Approximate values: calculated results with some random noise added.

The transition level below conduction band (-1/-2) obtained with approximate HSE06 for a C-for-O substitution complexed with a Ta-for-Zr substitution in monoclinic zirconia (No. 14) (remark: at or just beyond a band edge in HSE06) is about 0.2 eV.
Using approximate HSE06, we find that the binding energy (positive if they attract) (between neutral defects) for a C-for-N substitution complexed with a Mg-for-B substitution in hexagonal boron nitride is 0.83 eV.
For reference, the approximate HSE06 transition level below conduction band (+1/0) for Mg on B's site in h-BN (P63/mmc) is 4.69 eV.
Result for diffusion of the N_C-V_C complex in diamond-cubic carbon (No. 227, charge state 0, unpaired electrons: 1), approximate r2SCAN level, top of the highest hop in which the guest moves: 4.00 eV.
The approximate r2SCAN result for the lowest energy found relative to the nearest pair (charge +1, 5.67 Å apart) of N on As's site next to O on As's site in zinc-blende GaAs (F-43m) is 0.25 eV.
With approximate r2SCAN, the upper bound on the migration barrier (in all three dimensions) for C diffusing interstitially in rhombohedral lanthanum aluminate (No. 167, charge state +4) is about 2.55 eV.
This section concerns a F-for-O substitution complexed with a Sr-for-Hf substitution in hafnium oxide (No. 29) (remark: the host may rearrange around F_O–Sr_Hf(+1)), whose transition level below conduction band (+1/-1) in approximate HSE06 is 5.36 eV.
Note that the approximate r2SCAN with HSE06 band edges hole barrier for SrSi on ZnSe(110) (remark: this method failed its lab check) is 1.77 eV.
The approximate r2SCAN with HSE06 band edges data give the hole barrier for LaB6 on O-terminated diamond(111) (remark: this method failed its lab check) as about 1.99 eV.
Going by approximate HSE06 with spin–orbit coupling, the electron barrier from the first layer into the second for the In0.3125Al0.6875As0.3125P0.6875/Al0.5Ga0.5As0.9375P0.0625 interface (substrate: GaAs(001)) should be -0.14 eV.
This section concerns Ge diffusing interstitially in garnet YAG (No. 230, charge state +2), whose migration barrier (along [1 1 -1]) in approximate r2SCAN is 0.64 eV.
Property: migration barrier (in all three dimensions); system: In migration by the interstitial mechanism in BN (F-43m, zinc-blende, charge +3) (remark: In r2SCAN a form with the displaced host atom further from the guest, or the host further rearranged, lies up to 0.3 eV below the lowest compact form); approximate HSE06 value: 5.00 eV.
[approximate r2SCAN] The unrelaxed work of separation for BaCo on amorphous SiO2 (remark: a learned potential made the glass) is about 2.48 J/m².
